{"formula": "InK₉Te₆", "sg": "No. 87", "xc": "ML-r2SCAN+rVV10", "rigidity modulus [GPa]": 7.3}
{"formula": "La₂CGaN", "sg": "No. 11", "xc": "ML-r2SCAN+rVV10", "rigidity modulus [GPa]": 43.0}
{"formula": "Ag₃RbS₂", "sg": "No. 12", "case": "Sr_Ag center, in the growth limit that most favours this defect", "xc": "ML-r2SCAN with HSE06 band edges", "remark": "further charges may be stable", "ΔH_f (E_F = E_VBM + E_g/2) [eV]": 1.11}
{"formula": "LiLuO2", "sg": "R-3m", "xc": "ML-r2SCANh", "static dielectric constant κ": 24.4}
{"formula": "AlSn", "sg": "No. 189", "xc": "ML-r2SCAN+rVV10", "rigidity modulus [GPa]": 22.9}
{"formula": "a-Sb₂₄Si₇S₆₉", "xc": "ML-r2SCAN+D3", "remark": "a learned potential made the glass", "formation energy E_f [eV per atom]": -0.23}
{"formula": "PbTiO3/La0.5Y0.5Al0.25Sc0.75O3 on Ba0.5Ca0.5TiO3(001)", "xc": "an ML model of a dielectric-dependent hybrid + spin-orbit coupling", "remark": "this method failed a lab check", "valence band offset (PbTiO₃ relative to La₀.₅Y₀.₅Al₀.₂₅Sc₀.₇₅O₃) [eV]": 1.18}
{"formula": "(211)-oriented AuPbAgO₂ surface", "sg": "No. 15", "xc": "ML-r²SCAN", "E_vac − E_VBM [eV]": 5.08}
{"formula": "PtTe2", "sg": "P-3m1", "case": "neutral Te vacancy, Te-rich", "xc": "ML-r2SCAN+rVV10", "formation energy [eV]": 1.79}
{"formula": "Ag₂Li₅As", "sg": "No. 123", "xc": "ML-r²SCAN", "Drude plasma frequency [eV]": 4.92}
{"formula": "Re", "sg": "No. 194", "case": "Ag at infinite dilution", "xc": "ML-r²SCAN", "solution enthalpy referenced to the pure solute element [eV]": 1.84}
{"formula": "ZnAuLaSr", "sg": "No. 216", "xc": "ML-r²SCAN", "compression modulus [GPa]": 48.8}
{"formula": "CdPtEu", "sg": "No. 189", "case": "neutral V_Pt center, Pt-rich limit", "xc": "ML-r²SCAN", "formation energy [eV]": 1.98}
{"formula": "Au12Ge", "sg": "Im-3", "xc": "ML-r²SCAN", "rigidity modulus [GPa]": 15.0}
{"formula": "hexagonal C(0001) grown on monoclinic ZrTe₃(001)", "xc": "ML-r2SCAN+rVV10", "remark": "this method failed a lab check", "interfacial work of separation [J m-2]": 0.30}
{"formula": "In0.3125Ga0.6875N/In0.0625Al0.9375N on GaN(10−10)", "xc": "ML-HSE06 + spin-orbit coupling", "remark": "this method failed a lab check", "valence band offset (In₀.₃₁₂₅Ga₀.₆₈₇₅N relative to In₀.₀₆₂₅Al₀.₉₃₇₅N) [eV]": 0.84}